* orthorhombic SrLuCuTe3 [Cmcm], (010) facet, from the bulk band edges: ML-r2SCAN+rVV10 ionization potential 2.95 eV